Properties predicted by machine learning for known or invented materials (not calculations)

When orthorhombic intermetallic TiFeGaAl (Pmmm) is calculated with ML-r2SCAN meta-GGA, the stiffness coefficient c33 is 201 GPa. When tetragonal KRbNbOF5 (P4/nmm) is calculated with ML-r2SCAN meta-GGA, the stiffness coefficient c33 is 52 GPa. When tetragonal ordered Ba0.5Ca0.5F2 (P4/mmm) is calculated with ML-r2SCAN meta-GGA, the stiffness coefficient c33 is 122 GPa. When monoclinic Mo4H12AlN (P21/c) is calculated with ML-r2SCAN+rVV10, the stiffness coefficient c33 is 111 GPa. When tetragonal intermetallic NiRu2Al3 (P4/mmm) is calculated with ML-r2SCAN meta-GGA, the stiffness coefficient c33 is 340 GPa. We ran ML-r2SCAN+rVV10 on triclinic barium yttrium aluminum sulfide (Ba2YAlS5) (P-1) and found that its stiffness coefficient c33 is 76 GPa. When Ba3Ga2In4 (C2/m) is calculated with ML-r2SCAN meta-GGA, the stiffness coefficient c33 is 65 GPa. When Sr4OI6 (P63mc) is calculated with ML-r2SCAN+rVV10, the stiffness coefficient c33 is 47 GPa. We ran ML-r2SCAN meta-GGA on rhombohedral magnesium palladium phosphide (Mg4Pd5P6) (R3m) and found that its stiffness coefficient c33 is 170 GPa. We ran ML-r2SCAN meta-GGA on monoclinic Zr2Fe2Cu7Sn4Rh (C2/m) and found that its stiffness coefficient c33 is 195 GPa. We ran ML-r2SCAN meta-GGA on monoclinic Ag2Al2SeS3 (C2) and found that its stiffness coefficient c33 is 91 GPa. We ran ML-r2SCAN+rVV10 on monoclinic CSb7 (P2/m) and found that its stiffness coefficient c33 is 49 GPa. We ran ML-r2SCAN meta-GGA on tetragonal lanthanum gold copper antimonide (La2Au3CuSb4) (P-4m2) and found that its stiffness coefficient c33 is 120 GPa. When orthorhombic intermetallic Y4CuAg5 (Pmm2) is calculated with ML-r2SCAN meta-GGA, the stiffness coefficient c33 is 103 GPa. When tetragonal strontium silver aluminum antimonide (Sr2Ag3AlSb4) (P-4m2) is calculated with ML-r2SCAN+rVV10, the stiffness coefficient c33 is 93 GPa. We ran ML-r2SCAN meta-GGA on Y2Pd3CuSi4 (P-4m2) and found that its stiffness coefficient c33 is 201 GPa. We ran ML-r2SCAN meta-GGA on tetragonal intermetallic Mn10Fe2Sn3Hg3 (P4mm) and found that its stiffness coefficient c33 is 104 GPa. We ran ML-r2SCAN+rVV10 on trigonal strontium cadmium chloride (SrCd2Cl6) (P-31m) and found that its stiffness coefficient c33 is 40 GPa. When monoclinic intermetallic Sr4PtCu2 (C2/m) is calculated with ML-r2SCAN meta-GGA, the stiffness coefficient c33 is 45 GPa. We ran ML-r2SCAN+rVV10 on tetragonal intermetallic Pr2Mg (I4/mmm) and found that its stiffness coefficient c33 is 47 GPa. When Sr2BiLaTe5 (Cmc21) is calculated with ML-r2SCAN+rVV10, the stiffness coefficient c33 is 51 GPa. When Ca3GaSi3 (Imm2) is calculated with ML-r2SCAN meta-GGA, the stiffness coefficient c33 is 117 GPa. When tetragonal intermetallic MgTa2Pd9 (P4/mmm) is calculated with ML-r2SCAN meta-GGA, the stiffness coefficient c33 is 270 GPa. We ran ML-r2SCAN+rVV10 on Ba2CaSnO (Imma) and found that its stiffness coefficient c33 is 83 GPa. When tetragonal Mg3Zr5Nb2Ge3Rh3 (P4/nmm) is calculated with ML-r2SCAN meta-GGA, the stiffness coefficient c33 is 189 GPa. We ran ML-r2SCAN meta-GGA on EuSn2 (Cmcm) and found that its stiffness coefficient c33 is 80 GPa. When monoclinic Ga3Fe11CoSn3Rh12 (C2/m) is calculated with ML-r2SCAN meta-GGA, the stiffness coefficient c33 is 295 GPa. When In2GeTe (I-42d) is calculated with ML-r2SCAN meta-GGA, the stiffness coefficient c33 is 64 GPa. We ran ML-r2SCAN+rVV10 on monoclinic C14H20N2NdO2P (Cc) and found that its stiffness coefficient c33 is 26 GPa. When orthorhombic intermetallic Ba2PtAgAl4 (Amm2) is calculated with ML-r2SCAN meta-GGA, the stiffness coefficient c33 is 74 GPa. When monoclinic intermetallic Pd13In9 (C2/m) is calculated with ML-r2SCAN meta-GGA, the stiffness coefficient c33 is 198 GPa. We ran ML-r2SCAN+rVV10 on monoclinic Na6Cd2Ag4Ge4Se6S9 (Cm) and found that its stiffness coefficient c33 is 51 GPa.